- ordered Al₀.₇₅Ga₀.₂₅As (P4̄3m), (100) facet, from the bulk band edges: ML-r²SCAN+rVV10 ionization potential 5.36 eV